Values estimated by a neural network for possibly hypothetical materials

Q: What does ML-r2SCAN+rVV10 and r2SCAN give for C18H28Br2 (space group P-1)?
A: The polaron binding energy E_pol (electron) is 100 meV.

Task: estimate the ML-r2SCAN meta-GGA result for MgLa4O7 (space group C2/c).
Answer: vibrational free energy at 298 K 15 meV/atom

Task: estimate the ML-r2SCAN+rVV10 result for K2InGaAl4 (space group Cc).
Answer: atomic volume 26 Å³ per atom

Task: estimate the ML-r2SCAN+rVV10 result for tetragonal ordered Nb₅Te₀.₅S₁.₅ (space group P4mm).
Answer: −ε1/ε2 at 633 nm 0.1